# Output of a DFT surrogate for known or invented materials

When a N_O center in Ca₄LaO(BO₃)₃ (lanthanum calcium oxyborate) (Cm) is calculated with ML-DFT-HSE06 (remark: further charges may be stable), the (0/1-) level relative to the valence band maximum is 2.54 eV.

We ran ML-DFT-HSE06 on a V_N center in sodalite-type Mg₄P₆N₁₂S (remark: further charges may be stable) and found that its (1+/0) level relative to the valence band maximum is 3.12 eV.